Surrogate-model predictions

1. P63/mmc NiSb(10-11) on I4/mmm SnF4(001): surrogate r2SCAN+rVV10 (remark: this method failed a lab check: work of separation) work of separation per unit area 0.59 J m⁻²
2. ZnF$_{2}$(101)/BaZnO$_{2}$(10$\bar{1}$0) interface: surrogate r2SCAN+rVV10 work of separation per unit area 1.28 J m⁻²